Formula & Theory & Remark & n-type Schottky barrier [eV] \\
\hline
VAu2/4H-SiC(000-1) & ML-r2SCAN with HSE06 band edges & this method failed a lab check & 1.2 \\
Hf2Pd/BAs(110) & ML-r2SCAN with HSE06 band edges & this method failed a lab check & 1.3 \\
ZrZn/CdTe(110) & ML-r2SCAN with HSE06 band edges & this method failed a lab check & 0.0 \\
ScPt3/ZnTe(110) & ML-r2SCAN with HSE06 band edges & this method failed a lab check & 1.1 \\
Hf2Pd/Si(001), with segregated Ir & ML-r2SCAN with HSE06 band edges & this method failed a lab check & 0.4 \\
Hf2Au/4H-SiC(0001) & ML-r2SCAN with HSE06 band edges & this method failed a lab check & 1.2 \\
MgY/AlN(0001) & ML-r2SCAN with HSE06 band edges & this method failed a lab check & 2.5 \\
Pt2Si/c-BN(001) & ML-r2SCAN with HSE06 band edges & this method failed a lab check & 3.3 \\